Surrogate-model predictions

Crystal, Space group, Case, Theory, Remark, Result
monoclinic hafnium oxide, -, complex of sulfur on the oxygen site and yttrium on the hafnium site (SO–YHf), estimated hybrid DFT (HSE06), shallow levels aren't counted, (+5/+3) transition level above the valence band 1.23 eV
cubic gallium antimonide, -, complex of gallium on the antimony site and nickel in an interstitial position (Ga(Sb)–Niᵢ), ML-estimated hybrid DFT (HSE06), shallow levels aren't counted, (-1/-2) double acceptor level above the valence band 0.34 eV
β-gallium oxide, C2/m, complex of copper in an interstitial position and a native gallium interstitial (Cuᵢ–Gaᵢ), surrogate hybrid DFT (HSE06), shallow levels aren't counted, (+2/0) transition level above the valence band 4.09 eV
CuAu-I ordered InGaAs2, P-4m2, "Al on Ga's site next to W on Ga's site, an ordered alloy", ML-estimated hybrid DFT (HSE06), shallow levels aren't counted, (+2/+1) double donor level above the valence band 0.22 eV
hexagonal lanthanum oxide, P-3m1, complex of sulfur on the oxygen site and beryllium in an interstitial position (S(O)–Beᵢ), ML-predicted hybrid DFT (HSE06), shallow levels aren't counted, (+2/0) transition level above the valence band 3.94 eV
HZO (HfZrO₄), Pc, "complex of tantalum on the hafnium site and titanium on the hafnium site (TaHf–TiHf), an ordered alloy", ML-estimated hybrid DFT (HSE06), shallow levels aren't counted, (+1/0) donor level above the valence band 3.56 eV
carbon (C), Fd-3m, complex of a substitutional germanium impurity and a substitutional lanthanum impurity (GeC–LaC), ML-predicted hybrid DFT (HSE06), shallow levels aren't counted, (0/-1) acceptor level above the valence band 4.03 eV
MgO, Fm-3m, Be on Mg's site next to interstitial K, ML-estimated hybrid DFT (HSE06), shallow levels aren't counted, (0/-1) acceptor level above the valence band 6.43 eV
α-alumina, -, complex of nitrogen on the oxygen site and scandium on the aluminum site (NO–ScAl), ML-hybrid DFT (HSE06), shallow levels aren't counted, (+3/+1) transition level above the valence band 1.04 eV
IGZO (InGaZnO₄), P2/m, "complex of arsenic on the zinc site and calcium on the gallium site (AsZn–CaGa), an ordered alloy", ML-estimated hybrid DFT (HSE06), shallow levels aren't counted, (+2/+1) double donor level above the valence band 2.02 eV
4H-SiC, P63mc, N on C's site next to S on Si's site, ML-hybrid DFT (HSE06), shallow levels aren't counted, (+3/+2) triple donor level above the valence band 0.36 eV
monoclinic zirconia, P2₁/c, complex of copper on the zirconium site and hydrogen in an interstitial position (Cu(Zr)–Hᵢ), ML-hybrid DFT (HSE06), shallow levels aren't counted, (-1/-2) double acceptor level above the valence band 2.72 eV